Surrogate-model predictions

According to surrogate r2SCAN+rVV10, P4/mbm Nb3B2(100) on Pnma Ni2Si(101) has a work of separation of 4.6 J/m².
At the surrogate r2SCAN+rVV10 level, a hexagonal Co (0001)/orthorhombic Ni2Ge (101) stack shows a work of separation of 3.7 J/m².
According to surrogate r2SCAN+rVV10, an orthorhombic PtGe (001)/cubic Nb3Ge (100) stack has a work of separation of 3.5 J/m².
At the surrogate r2SCAN+rVV10 level, La(111) on OsB2(110) (ruthenium diboride structure) (remark: this method has passed no lab check, and failed one on pairs that react) shows a work of separation of 3.3 J/m².